{"formula": "ZrTiNb4O8N4", "sg": "P21", "xc": "ML-hybrid DFT (HSE06)", "predicted bandgap energy [eV]": 3.0}
{"formula": "Rb2Na2CdP2", "sg": "R-3m", "xc": "ML-hybrid DFT (HSE06)", "predicted bandgap energy [eV]": 1.4}
{"formula": "HfMg3TiAs5Pt3", "sg": "R3m", "xc": "ML-hybrid DFT (HSE06)", "predicted bandgap energy [eV]": 0.0}
{"formula": "CuIrAsO6", "sg": "P-31c", "xc": "ML-hybrid DFT (HSE06)", "predicted bandgap energy [eV]": 0.1}